These notes report only estimates from a machine-learned model of what the named methods would give, not calculations or measurements. Some random noise has been added.

Within the estimated HSE06 approximation, the pair binding energy for the nearest-neighbour configuration of Au on a host lattice site and a single Na interstitial in Si (remark: all defects neutral) takes the value 1.3 eV.
When Ga at a site normally held by Ge placed at the ScSi (CrB type)-on-Ge(110) interface (remark: an idealized interface) is treated with estimated r2SCAN, the segregation energy (negative when the best interface site is more stable than a site inside the semiconductor) is about -0.6 eV.
Next is the Ba(110)/fluorite-type ThO2(111) interface with an amount of O equivalent to 1.14 ML (remark: this method failed a lab check: a work of adhesion's change between two substrates), where estimated r2SCAN+rVV10 puts the interfacial work of separation at 0.5 J/m².
When germanium containing an interstitial Li atom attached to a vacancy decorated with two Mg on adjacent substitutional sites (remark: all defects neutral) is treated with estimated HSE06, the interstitial trapping energy is 1.4 eV.
For the S_Si substitutional defect at the junction of Mg2La and Si(111) (remark: an idealized interface), the estimated r2SCAN interface segregation energy (referenced to the dopant inside the semiconductor, negative if the best interface site attracts it) is about -3.17 eV.
[estimated HSE06] The neutral-interstitial binding energy for the Ru interstitial bound to a complex of one vacancy and one B on adjoining lattice sites in silicon is about 5.0 eV.
Note on an extra B atom between lattice sites at the interface of SiGe(110) with an overlayer of Co (remark: an idealized interface): dopant segregation energy (best interface site relative to the semiconductor interior, negative if the interface is preferred) with estimated r2SCAN is -3.8 eV.
The estimated r2SCAN segregation energy for an interstitial Zn atom at the buried interface of La5Si3 (relaxed from COD 1531377)-covered Ge(001) (remark: an idealized interface) is -2.44 eV.
Within estimated r2SCAN, the segregation energy (final minus initial energy as the dopant leaves the semiconductor interior for the best interface site) for an interstitial Mn atom at the interface of amorphous SiO1.22N0.52 on SiGe(001) (remark: an idealized interface; a learned potential made the glass) comes to -1.0 eV.
The value we adopt for the estimated HSE06 binding energy (cost of moving the two defects far apart, all species neutral) of the first-neighbour pair formed by one Zr atom in an interstitial position and the Bi_Ge substitutional defect in germanium is 0.44 eV.
Next is a cluster of one B and three N substituted next to a vacancy in Si (Fd-3m), where estimated HSE06 puts the total binding energy (energy released on assembling the neutral cluster from isolated neutral defects) at 8.57 eV.
